# Predictions of a model fitted to DFT for possibly hypothetical materials (not calculations)

| Crystal | Symmetry | Theory | Shear sound velocity [km s⁻¹] |
|---|---|---|---|
| Y₃PSe₇ | P1 | ML-r²SCAN+U | 1.95 |
| Ca₅Au₂Ni | I4/mcm | ML-r²SCAN | 1.80 |
| CuLu₅Se₈ | F4̄3m | ML-r²SCAN | 1.78 |
| SrO₄P₈ | C2/m | ML-r²SCAN | 2.93 |
| NdMgNi4Bi7 | F-43m | ML-r²SCAN | 1.65 |
| PrV2Sb20 | Fd-3m | ML-r²SCAN | 2.23 |
| AgCuScAlTe4 | I-4 | ML-r²SCAN+rVV10 | 1.53 |
| Sr₂Ca₃ | Fdd2 | ML-r²SCAN | 1.79 |
| YRhCu | Pbca | ML-r²SCAN | 2.14 |
| Rh₃In₂Sn₂ | C2/m | ML-r²SCAN | 2.14 |
| VCo₃Hf₂ | P4/mmm | ML-r²SCAN | 2.81 |
| AgRhGe₂ | Immm | ML-r²SCAN | 2.28 |
| Ca₂Hg₂GeSb | P6̄m2 | ML-r²SCAN | 1.72 |
| Y₅Cl₈ | P4̄n2 | ML-r²SCAN+rVV10 | 2.37 |
| BaMgTi₄Fe₄O₁₆ | Pm | ML-r²SCAN | 3.79 |
| HfTa₂CoN₅ | Pmma | ML-r²SCAN | 3.35 |